Crystal  Symmetry  System  Theory  Remark  Result
Cs5ZnHg2H6Pb3  P-1  -  ML-r2SCAN meta-GGA  -  hole mass 1.24 m_e
BeGeAs2  I-42d  point defect Sb(Ge)  an ML model of the study of a defect (r2SCAN, against HSE06's band edges)  further charges may be stable  defect's formation energy in mid-gap, under the growth that favours it 0.96 eV
monolayer α-In2Se3 (tetrahedral In down) on W(100)  -  -  ML-r2SCAN+rVV10  -  unrelaxed work of separation 5.56 J/m²
LaW4B4  P42/n  -  ML-r2SCAN meta-GGA  -  bulk modulus 244 GPa
Cr(110) on top of LaScO3(010)  -  -  ML-r2SCAN+rVV10  this method failed a lab check  work of separation 1.91 J/m²
amorphous CoAlSi (atomic ratio Co:Al:Si = 36:20:44)  -  -  ML-r2SCAN meta-GGA  a learned potential made the glass  density 5.29 g/cm³
Ti6N5 (021)  C2/m  -  ML-r2SCAN meta-GGA  -  work function 3.16 eV
SbTeCl  Pbam  -  ML-r2SCAN+rVV10  -  hole mass 0.60 m_e